Estimates for ideal, clean interfaces

P63/mmc Nb2AlC(0001)/P-3m1 ZrTe2(0001) stack
functional: ML-estimated r²SCAN+rVV10
work of separation: 2.05 J/m²

Zn(0001)–Ca-terminated CaSnO3(010) (orthorhombic perovskite type) interface
functional: ML-estimated r²SCAN+rVV10
remark: this method failed a lab check: a work of adhesion's change between two substrates
work of separation: 0.85 J/m²

Cmcm Hf3AlN(001)/Pmmn Ag3Sn(001) stack
functional: ML-estimated r²SCAN+rVV10
work of separation: 2.33 J/m²

Fm-3m Ir(100)/Cmc21 Rb2S3(110) stack
functional: ML-estimated r²SCAN+rVV10
remark: this method failed a lab check: work of separation
work of separation: 1.65 J/m²

Cmcm CaPtO3(010)/I41/amd CaCrO4(101) stack
functional: ML-estimated r²SCAN+rVV10
work of separation: 2.04 J/m²

Pm-3m NbRh3(110)/P63/mmc Nb2GaC(10-10) stack
functional: ML-estimated r²SCAN+rVV10
work of separation: 2.97 J/m²

P63/mmc PtSb(10-10)/I-42m Cu2CdSiTe4(001) stack
functional: ML-estimated r²SCAN+rVV10
remark: this method failed a lab check: work of separation
work of separation: 0.61 J/m²

Im-3m W(110) on P6/mmm SrAg5(0001)
functional: ML-estimated r²SCAN+rVV10
work of separation: 2.92 J/m²

R-3m Ti8C5(01-12)/F-43m LiAlSi(100) stack
functional: ML-estimated r²SCAN+rVV10
remark: this method failed a lab check: work of separation
work of separation: 3.18 J/m²

P-4m2 CdZnTe2(100) [zincblende (110)]/I-42d CuInS2(110) stack
functional: ML-estimated r²SCAN+rVV10
work of separation: 0.43 J/m²

P63/mmc Ti2GaN(0001)/Fm-3m KBr(100) stack
functional: ML-estimated r²SCAN+rVV10
remark: this method failed a lab check: work of separation
work of separation: 0.49 J/m²

Imma BaAg2(011)/Pnma TlAgTe(101) stack
functional: ML-estimated r²SCAN+rVV10
remark: this method failed a lab check: work of separation
work of separation: 1.11 J/m²

R-3m Ti5Al2C3(0001)/Pbcn Mo2C(010) stack
functional: ML-estimated r²SCAN+rVV10
work of separation: 4.68 J/m²

Pnma NiSi(111) on Pnnm CaCl2(100)
functional: ML-estimated r²SCAN+rVV10
remark: this method failed a lab check: work of separation
work of separation: 0.51 J/m²

Pm-3m SrHg(110) on I4/mcm KInTe2(211)
functional: ML-estimated r²SCAN+rVV10
remark: this method failed a lab check: work of separation
work of separation: 0.94 J/m²

Pnma K2SO4(001)/P42/mnm MgF2(100) stack
functional: ML-estimated r²SCAN+rVV10
work of separation: 0.41 J/m²

I4/mcm Hf2Ge(211) on Cmcm HfSi2(021)
functional: ML-estimated r²SCAN+rVV10
work of separation: 3.17 J/m²

P6/mmm ThIr5(0001)/P63/mmc Hf(0001) stack
functional: ML-estimated r²SCAN+rVV10
work of separation: 7.05 J/m²

Fm-3m VN(100) on I4/mcm Pt3Ge(101)
functional: ML-estimated r²SCAN+rVV10
work of separation: 1.93 J/m²

Sb(0001)–Mo2C(111) (ζ-Fe2N type) interface
functional: ML-estimated r²SCAN+rVV10
remark: this method has passed no lab check, and failed one on pairs that react
work of separation: 1.81 J/m²

P-62m CaP(10-10)/F-43m GaP(110) stack
functional: ML-estimated r²SCAN+rVV10
work of separation: 1.22 J/m²

I-42d CuPN2(101)/I4/mmm Sr3Ti2O7(001) stack
functional: ML-estimated r²SCAN+rVV10
work of separation: 1.5 J/m²

Al(001)–HfSiO4(100) (zircon type) interface
functional: ML-estimated r²SCAN+rVV10
remark: this method failed a lab check: a work of adhesion's change between two substrates
work of separation: 0.85 J/m²

Al(111)–CaZrO3(001) (orthorhombic perovskite type) interface
functional: ML-estimated r²SCAN+rVV10
remark: this method failed a lab check: a work of adhesion's change between two substrates
work of separation: 1.16 J/m²